ML-r²SCAN predicts that BaSr4Zn5 (space group P4/mmm) has an energy of formation of -0.16 eV/atom.
ML-r²SCAN+rVV10 predicts that Ba3AlO4Cl (space group I4/mcm) has an energy of formation of -3.19 eV/atom.